Surrogate-model predictions

compound; method; remark; work of interfacial separation [J m-2]
NiSi₂(110)/hexagonal C(0001); ML-estimated r2SCAN+rVV10; -; 0.35
Pm-3m ZrRu(110) on Pnma Sb2S3(100); ML-estimated r2SCAN+rVV10; this method failed a lab check: work of separation; 2.51
Sc₄C₃(110)/LaScO₃(001); ML-estimated r2SCAN+rVV10; -; 1.8
Ta₅B₆(010)/Ag₂MoO₄(110); ML-estimated r2SCAN+rVV10; this method failed a lab check: work of separation; 2.37
Si₂N₂O(110)/Sr₃BiN(110); ML-estimated r2SCAN+rVV10; -; 1.78
Ta₅N₆(0001)/trigonal Pr₂O₃(0001); ML-estimated r2SCAN+rVV10; this method failed a lab check: work of separation; 1.83
Pt(100)/SrMg(100); ML-estimated r2SCAN+rVV10; -; 4.36
MgAl₂Se₄(0001)/Ca₂Si(011); ML-estimated r2SCAN+rVV10; -; 0.44
Co₂B(101)/TiSi₂(001) [Fddd]; ML-estimated r2SCAN+rVV10; -; 4.1
Fm-3m HfN(100) on I41md TaAs(103); ML-estimated r2SCAN+rVV10; -; 2.14
R-3m Sr3P2O8(0001) on Pnma BaSi2O5(100); ML-estimated r2SCAN+rVV10; -; 0.83
W₂C(010)/ZrTe₂(0001); ML-estimated r2SCAN+rVV10; -; 1.67
hexagonal Co(101̄1)/Nb₅B₆(010); ML-estimated r2SCAN+rVV10; -; 4.59
Pm-3m HfIr3(100) on P63/mmc PtSb(10-10); ML-estimated r2SCAN+rVV10; -; 2.99
Fm-3m ScS(100) on I4/mmm Ca4As2O(001); ML-estimated r2SCAN+rVV10; this method failed a lab check: work of separation; 0.46
SrSn(001)/SrCaGe(001); ML-estimated r2SCAN+rVV10; this method failed a lab check: work of separation; 0.88
Cr₃C₂(001)/InGaAs₂(100) [zincblende (110)]; ML-estimated r2SCAN+rVV10; this method failed a lab check: work of separation; 2.49
Mo(100)/Co₂FeAl(100); ML-estimated r2SCAN+rVV10; -; 4.62
Hf₃AlN(001)/LaSn₃(111); ML-estimated r2SCAN+rVV10; -; 2.39
TaAs₂(201̄)/Ni₃Ge(100); ML-estimated r2SCAN+rVV10; -; 3.79
PtSb(101̄1)/In(110); ML-estimated r2SCAN+rVV10; -; 1.92
P6/mmm ScB2(0001) on P42/mnm TaO2(101); ML-estimated r2SCAN+rVV10; -; 3.07
LuIr₂(111)/BaMg₂As₂(0001); ML-estimated r2SCAN+rVV10; this method failed a lab check: work of separation; 1.96
Pm-3m PaIr3(100) on Fm-3m Rh(100); ML-estimated r2SCAN+rVV10; -; 5.03
CuAl₂(110)/PtTe₂(0001); ML-estimated r2SCAN+rVV10; -; 0.91
Fm-3m Co2FeAl(100) on Fm-3m Rh(111); ML-estimated r2SCAN+rVV10; -; 4.8
Mo₃Ga(111)/RbHoO₂(0001); ML-estimated r2SCAN+rVV10; this method failed a lab check: work of separation; 0.54
AgInO₂(011̄2)/SiC₂N₄(100); ML-estimated r2SCAN+rVV10; -; 0.93
InP(111)A/TlBiS₂(0001); ML-estimated r2SCAN+rVV10; -; 0.36
Co₂Si(001)/ZnF₂(100); ML-estimated r2SCAN+rVV10; this method failed a lab check: work of separation; 0.83
Co₂MnSi(111)/PdHg(101); ML-estimated r2SCAN+rVV10; -; 2.85
ZrC(100)/TiAl(001); ML-estimated r2SCAN+rVV10; -; 3.41